# A fitted model's guesses for possibly hypothetical materials

* cubic Cr6Fe2Ir4La6O27 (Ia-3d, no. 230): ML-r2SCAN meta-GGA E_f -2.42 eV/atom
* In2AsP with an a-Sc0.9Zr0.1O1.55 overlayer: ML-r²SCAN with hybrid band edges (remark: a learned potential made the glass; this method failed a lab check) band offset CBM(Sc0.9Zr0.1O1.55) − CBM(In2AsP) 2.91 eV
* orthorhombic Bi3Hf9O16Zr36 (Cmm2, no. 35): ML-r²SCAN+U Drude plasma energy ħΩ_p 1.95 eV
* amorphous Si57Mo37Sc6 oxide: ML-r²SCAN+rVV10 (remark: a learned potential made the glass) Young's modulus (Y) 49.5 GPa
* monoclinic CoCsO8S2 (C2/m, no. 12): ML-r²SCAN+U, with HSE06's ε∞ ε_s 8.0
* orthorhombic Sr3P4 (110) on a cubic Si (100) substrate: ML-r²SCAN+rVV10 (remark: this method failed a lab check) ideal work of separation (W_sep) 1.41 J m⁻²
* rhombohedral CrO6Sc3 (R-3, no. 148), (10-11) slab, from the bulk band edges: ML-r²SCAN+U IP 5.70 eV
* monoclinic Mg3Sr2Zn2 (C2/m, no. 12): ML-r2SCAN meta-GGA K_0 30.9 GPa
* glassy Ga9Ge28Se63: ML-r²SCAN+rVV10 (remark: a learned potential made the glass) Young's modulus (Y) 21.3 GPa
* orthorhombic Ge6NiPr2 (Cmmm, no. 65), (110) slab: ML-r2SCAN meta-GGA surface energy γ 1.00 J m⁻²
* Be6Cd3Ge2Se11 (P21/c): ML-GW (G0W0 from HSE06) estimated band gap 2.62 eV
* orthorhombic Al3In3LaPt9 (Amm2, no. 38), neutral In monovacancy, In-rich conditions: ML-r2SCAN meta-GGA formation energy 2.15 eV